ML estimates for real and hypothetical materials

Formula & Space group & Theory & γ$_{surf}$ [J/m²] \\
\hline
Mn$_{4}$AgO$_{8}$(11-1) & Cc, #9 & ML-r2SCAN+U+rVV10 & 0.98 \\
Ga$_{3}$Au$_{2}$Mg$_{4}$(112) & P-1, #2 & ML-DFT-r2SCAN & 0.76 \\
CuMoGeP$_{3}$(101) & P4$_{2}$/mmc, #131 & ML-DFT-r2SCAN & 0.88 \\
Pt$_{2}$Ti$_{2}$SiSb(101) & I-42d, #122 & ML-DFT-r2SCAN & 1.54 \\